ML estimates for possibly hypothetical materials (not calculations):

Np2OMo4Pa10 (space group No. 2) / ML-r²SCAN+rVV10 / elastic constant (C66) 50.9 GPa
RuAl3 (space group No. 136), V_Al×, Al-rich / ML-r2SCAN meta-GGA / change of net moment 0.02 μB